Values estimated by a neural network for possibly hypothetical materials (not first-principles results)

## YRh4Ga3 [P4/mmm], (001) surface
ML-r2SCAN results
E_vac − E_F: 2.65 eV